Estimates only: a machine-learned model predicted what each named method would give, and no value below is a calculation or measurement. Some random noise has been added.

If ML-predicted HSE06 is used for a single Ta interstitial directly beside Na at an interstitial site in germanium, the resulting pair stabilization energy (energy saved by combining two neutral defects into a neutral complex) is 0.8 eV.
The ML-predicted HSE06 value of the pair binding strength (energy by which the neutral pair lies below its separate neutral constituents) for a defect pair in SiGe, ordered as zinc blende (the real alloy is random) with O at an interstitial site next to substitutional Mn on the Ge site is about 0.9 eV.
For the cluster binding energy (isolated neutral vacancy and dopants minus the neutral cluster) for the vacancy-centred SbBi3V cluster in Si (Fd-3m), the ML-predicted HSE06 value is about 7.13 eV.
For a single W interstitial added to a cluster of four In substituted next to a vacancy in silicon, the ML-predicted HSE06 neutral-interstitial binding energy is about 1.1 eV.
The ML-predicted HSE06 data give the complex binding energy (sum of the two neutral formation energies minus that of the neutral pair) for the nearest-neighbour pair of Zn on the Ge sublattice and Si substituting for Ge in Ge (Fd-3m) as 0.34 eV.
Question: For a single Hf interstitial attached to the dopant-decorated vacancy Se3V in Si, what is the interstitial binding energy (relative to the existing neutral cluster and a distant neutral interstitial, positive if bound) in ML-predicted HSE06? Answer: about 2.3 eV.
What does ML-predicted HSE06 give for the incremental binding energy (separate cluster and interstitial minus the combined complex, all neutral) of Nb at an interstitial site bound to the As4V cluster in silicon? about 0.89 eV.
Note that the ML-predicted HSE06 pairing energy (isolated neutral defects minus neutral pair, positive if bound) for In at a site normally held by Ge with an interstitial Ni atom as its nearest neighbour in SiGe, ordered as zinc blende (the real alloy is random) is 1.3 eV.
The ML-predicted HSE06 result for the stepwise interstitial binding energy of the vacancy-centred C2V cluster in silicon after capturing the Sc interstitial (remark: all defects neutral) is about 5.5 eV.
Based on ML-predicted HSE06, the cumulative binding energy for the TeP3V cluster in germanium (remark: all defects neutral) is estimated at 6.45 eV.
Next is La at a site normally held by Si with one Na atom in place of a host Si atom as its nearest neighbour in SiGe (F-43m), where ML-predicted HSE06 puts the association energy (energy released on pairing, with all species neutral) at 1.7 eV.
Next is one Au atom in place of a host Ge atom as a nearest neighbour of Au occupying one Ge site in SiGe (remark: all defects neutral), where ML-predicted HSE06 puts the pairwise binding energy at 0.4 eV.
The table lists the ML-predicted HSE06 interstitial trapping energy for a vacancy whose nearest neighbours include four Ge in silicon after capturing interstitial W (remark: all defects neutral) as about 2.8 eV.
For germanium with one Ag atom in an interstitial position sitting right next to the Na interstitial (remark: all defects neutral), the pair binding energy expected from ML-predicted HSE06 is 0.9 eV.
Entry for an extra Zn atom between lattice sites in the first coordination shell of B substituting for Ge in Ge (Fd-3m): ML-predicted HSE06 pairing energy (isolated neutral defects minus neutral pair, positive if bound) = 1.2 eV.
The value we adopt for the ML-predicted HSE06 neutral-interstitial binding energy of H at an interstitial site held at the S3V cluster in germanium is 1.90 eV.
[ML-predicted HSE06] The binding energy (neutral pair relative to its separate neutral parts, positive if bound) for the nearest-neighbour configuration of Cd occupying one Si site and an extra Ru atom between lattice sites in SiGe is 1.8 eV.
